Compound & Space group & Functional & E_onset (direct absorption, α = 10/μm) [eV] \\
\hline
B8Ag3Cl3N2O2 & P-1, No. 2 & ML-r2SCAN+rVV10 shifted to the HSE06 gap & 3.80 \\
C14H32F8Fe2Ta4O6 & P-1 & ML-r2SCAN+rVV10 shifted to the HSE06 gap & 5.65 \\
F2V3O9 & Cc, No. 9 & ML-r2SCAN+U shifted to the HSE06 gap & 3.47 \\
KNaLiHg3As7 & P-3m1, No. 164 & ML-r2SCAN shifted to the HSE06 gap & 1.84 \\
Sr2GaAlTe5 & Cmc2_1, No. 36 & ML-r2SCAN shifted to the HSE06 gap & 2.41 \\
Ca2ThCl8 & C2/m, No. 12 & ML-r2SCAN+rVV10 shifted to the HSE06 gap & 6.06 \\
CoTi2O5 & Cmcm, No. 63 & ML-r2SCAN+U shifted to the HSE06 gap & 3.84 \\
AlWS4 & Pc, No. 7 & ML-r2SCAN+U shifted to the HSE06 gap & 2.09 \\
RbNb3BiMoSe4O6 & P21/c & ML-r2SCAN+rVV10 shifted to the HSE06 gap & 1.56 \\
ScAl4RhF18 & Cm, No. 8 & ML-r2SCAN shifted to the HSE06 gap & 6.96 \\
Fr3TbMo2O6 & C2/m, No. 12 & ML-r2SCAN+U shifted to the HSE06 gap & 3.61 \\
Sr3WO6 & P21/c & ML-r2SCAN shifted to the HSE06 gap & 5.01 \\
KNa2Tl3Cl6 & C2/m, No. 12 & ML-r2SCAN+rVV10 shifted to the HSE06 gap & 4.88 \\
MgCu2F6 & Pnnm, No. 58 & ML-r2SCAN+U shifted to the HSE06 gap & 5.12 \\
Nd2Mn2O7 & Cmc21 & ML-r2SCAN+U shifted to the HSE06 gap & 3.23 \\
HPuO4 & P21/c & ML-r2SCAN shifted to the HSE06 gap & 3.41 \\
Sr2SO5 & I-43m, No. 217 & ML-r2SCAN shifted to the HSE06 gap & 7.85 \\
Ba2MnH6 & Fm-3m & ML-r2SCAN shifted to the HSE06 gap & 4.09 \\
Mg4Se3S & P-43m, No. 215 & ML-r2SCAN shifted to the HSE06 gap with spin–orbit coupling & 4.73 \\
NaScF6 & R3m, No. 160 & ML-r2SCAN shifted to the HSE06 gap & 4.79 \\
NaCeNiF6 & P-31c & ML-r2SCAN+U shifted to the HSE06 gap & 8.26 \\
LaFeF6 & Cmcm, No. 63 & ML-r2SCAN shifted to the HSE06 gap & 6.18 \\
K3GdBr3Cl3 & R3, No. 146 & ML-r2SCAN+rVV10 shifted to the HSE06 gap & 6.63 \\
CuZr2N3 & P63/mmc & ML-r2SCAN shifted to the HSE06 gap & 2.73 \\
Ba6Gd2Te3O18 & I4/mmm & ML-r2SCAN shifted to the HSE06 gap & 5.73 \\
Y10H8MnN14 & P-1, No. 2 & ML-r2SCAN+rVV10 shifted to the HSE06 gap & 2.74 \\
AgInSiTe4 & I-4, No. 82 & ML-r2SCAN shifted to the HSE06 gap with spin–orbit coupling & 2.24 \\
Li2Bi2SeSO2 & Pca2_1, No. 29 & ML-r2SCAN shifted to the HSE06 gap with spin–orbit coupling & 1.63 \\
Cs3Sr6Np5PbBr32 & P2/m, No. 10 & ML-r2SCAN+rVV10 shifted to the HSE06 gap & 4.84 \\
Ba7Ge6Te11Se2 & R3m, No. 160 & ML-r2SCAN+rVV10 shifted to the HSE06 gap & 2.05 \\
NaSbN2 & R-3m & ML-r2SCAN+rVV10 shifted to the HSE06 gap & 3.92 \\
Ba2NaSnSb2N3 & C2/c, No. 15 & ML-r2SCAN+rVV10 shifted to the HSE06 gap & 1.63 \\